Estimates for ideal, clean interfaces

Formula	Functional	Separation work [J m⁻²]
P63/mmc PdTe(10-10) on P4132 Ta3Al2C(110)	surrogate r2SCAN+rVV10	2.88